{"compound": "orthorhombic YAlO₃", "system": "Y diffusion via vacancies, ion charge: 3, path: the easiest", "method": "ML-HSE06 on a learned potential's paths", "migration energy [eV]": 4.07}